Rough figures, taken from calculations and perturbed at random

Q: What does approximate HSE06 give for the Lu_Hf-Mg_Hf pair in monoclinic HfO2 (P21/c) (remark: the host may rearrange around Lu_Hf–Mg_Hf(0); the host may rearrange around Mg_Hf(+1))?
A: The energy lowering upon pairing, Lu_Hf(-1) + Mg_Hf(+1) → Lu_Hf–Mg_Hf(0) is 0.67 eV.